Surrogate-model predictions

We ran surrogate hybrid DFT (HSE06) on Mg on Hf's site next to O on Hf's site in HfO2 [Pca21] and found that its binding energy (positive if they attract) (Mg_Hf(0) + O_Hf(+1) → Mg_Hf–O_Hf(+1)) is 1.49 eV.

We ran ML-DFT (r2SCAN) on migration of the Cu_Si–Va_Si pair in 4H-silicon carbide (neutral charge state) and found that its migration barrier is 3.75 eV.